Learned estimates of DFT results for real and hypothetical materials (not first-principles results)

| formula | functional | interface energy [J/m²] |
|---|---|---|
| NiZn on AlGaN2(000-1) | ML-r2SCAN | 1.85 |
| Ti2Pd3–AlN (0001) interface | ML-r2SCAN | 1.93 |
| WB2–Si (110) interface | ML-r2SCAN | 1.50 |
| Ti3Pd5–diamond (111) interface | ML-r2SCAN | 2.94 |
| CuAl–Cd2SeTe (001) interface | ML-r2SCAN | 0.85 |
| Eu on CdSe(000-1) | ML-r2SCAN | -4.57 |
| Ti3AlC2–ZnO (000-1) interface | ML-r2SCAN | -4.75 |
| MgB2–CdSe (0001) interface | ML-r2SCAN | -0.07 |
| TaAl3–diamond (110) interface | ML-r2SCAN | 3.76 |
| Mg2La on In2AsP(110) | ML-r2SCAN | -1.62 |
| TiAl–BeTe (001) interface | ML-r2SCAN | 0.70 |
| LaNi5–AlGaSb2 (110) interface | ML-r2SCAN | -0.17 |
| Li–GaSb (001) interface | ML-r2SCAN | -2.60 |
| BaSi6 on Si(111), with segregated Ga | ML-r2SCAN | 0.00 |
| ScRh–BeTe (001) interface | ML-r2SCAN | 0.56 |
| MoIr3–BP (001) interface | ML-r2SCAN | 1.64 |
| Ni2Ga3 on AlSb(001) | ML-r2SCAN | 0.94 |
| TiNi–InAlP2 (001) interface | ML-r2SCAN | -0.32 |
| TaRu–AlGaAs2 (110) interface | ML-r2SCAN | 0.61 |
| TiRu–AlGaSb2 (001) interface | ML-r2SCAN | 0.94 |
| C49-TiSi2–ZnSe (001) interface | ML-r2SCAN | 0.46 |
| Pt2Ga3 on BeTe(001) | ML-r2SCAN | 0.79 |
| Ti3Ir–ZnS (110) interface | ML-r2SCAN | -0.20 |
| RuSb on Si(110) | ML-r2SCAN | -0.20 |